# Properties predicted by machine learning for real and hypothetical materials

crystal	functional	remark	W_sep [J m-2]
trigonal CaMg2As2(10-11) on a tetragonal PbTiO3(100) substrate	ML-r²SCAN+rVV10	this method failed a lab check	1.32
rhombohedral RbSmSe2(10-14) on a trigonal CaMg2As2(0001) substrate	ML-r²SCAN+rVV10	this method failed a lab check	0.74
cubic C(110) on a 4H SiC(0001)A substrate, fit 3	ML-r²SCAN+rVV10	this method failed a lab check	4.50
face-centered cubic Ag(100) on a cubic BeSe(110) substrate	ML-r²SCAN+rVV10	this method failed a lab check	0.56
rhombohedral Sr2NBr(0001) on a cubic GaSb(110) substrate	ML-r²SCAN+rVV10	this method failed a lab check	0.23
Fm-3m InTe(100) on F-43m GaAs(111)B	ML-r²SCAN+rVV10	this method failed a lab check	0.80
Fm-3m Na2Se(111) on Pm-3m Ti3InN(100), fit 3	ML-r²SCAN+rVV10	this method failed a lab check	0.85
monoclinic Pt5Se4(001) on a hexagonal GaN(11-20) substrate	ML-r²SCAN+rVV10	this method failed a lab check	1.05